Neural-network predictions for possibly hypothetical materials:

With ML-r²SCAN+rVV10, we obtain for amorphous Si39Ag11Se50 (remark: a learned potential made the glass) an E-modulus of 34.2 GPa.
With ML-r²SCAN, we obtain for Lu$_{2}$Sc$_{2}$Ag$_{3}$Al (space group P$\bar{4}$m2) a Drude plasma energy ħΩ_p of 3.72 eV.
With ML-RPBE, we obtain for the La$_{3}$BiGeSe$_{7}$(11$\bar{2}$0) surface (space group P6$_{3}$) a H adsorption energy (RPBE) of 0.44 eV.
With ML-r²SCAN+rVV10, we obtain for Rh(001) in contact with orthorhombic perovskite-type SrSnO$_{3}$(001) (remark: this method failed a lab check) an interfacial cleavage energy of 2.15 J m-2.
Calculations on the LiIn$_{2}$O$_{3}$(110) surface (space group Cmmm) with ML-r²SCAN+rVV10 yield a surface formation energy of 0.75 J m-2.
With ML-r²SCAN, we obtain for amorphous SiO2/HfO2 with an oxide layer of 50% La and 50% W (remark: a learned potential made the glass; this method failed a lab check; the HfO2 is largely crystalline) a shift in threshold voltage of -0.418 V.
With ML-r²SCAN+rVV10, we obtain for a film of Fm$\bar{3}$m NaI(110) on Fd$\bar{3}$m Si(111) (remark: this method failed a lab check) a work of separation (WoS) of 0.77 J m-2.
Calculations on SrLa$_{2}$ZrO$_{6}$ (space group R3) with ML-r²SCAN yield an ε$_{s}$ of 19.7.